Rough figures, taken from calculations and perturbed at random.

The value we adopt for the approximate dielectric-dependent hybrid + SOC conduction band step from the first layer to the second layer of the YScO3/SrHfxTi1−xO3 (x = 0.5) interface (substrate: SrTiO3(001)) (remark: this method failed a lab check: barrier for electrons) is -2.54 eV.
Here the transition level ε(+/0) measured from the VBM for a N_C-B_C pair in 4H-SiC is given by approximate DFT-HSE06 as about 0.25 eV.
Based on approximate DFT-r2SCAN, the transition level ε(2+/+) measured from the VBM for an O_i-N_i pair in 4H-SiC (remark: N_i–O_i can rearrange into a lower defect; the host may rearrange around N_i–O_i(+1)) is estimated at about 0.24 eV.
Modelling interstitial cobalt (Co_i) diffusion in cuprite Cu2O (Pn-3m, no. 224, neutral, unpaired electrons: 3) (remark: The search reached its limit of time before it had tried every likely hop, so a lower path is likelier than usual; Not every hop of the path was converged in the final supercell) with approximate DFT-HSE06, one finds that the barrier to long-range migration in three dimensions is 0.06 eV.
Estimated binding energy (energy cost of separating the pair) for neutral defects for F on S's site next to W on Mo's site in 2H-MoS2 (P63/mmc) (approximate DFT-HSE06): -0.30 eV.
Q: What is the approximate r2SCAN+rVV10 with HSE06 band edges conduction band step from the bottom layer to the top layer for PtTeS on PtTe2 (remark: unreliable, as it has next to no gap)? A: -0.50 eV.
The valence band step from the second layer to the first layer obtained with approximate HSE06 + SOC for Al0.0625Ga0.9375As0.5Sb0.5/In0.4375Al0.5625As0.8125Sb0.1875 on AlP0.3125Sb0.6875(001) is about 0.7 eV.
For a system consisting of Si migration by the vacancy mechanism in Ta (Im-3m, bcc, on Ta's site, paired with a vacancy of Ta), the approximate DFT-r2SCAN single-vacancy formation energy is about 2.74 eV.
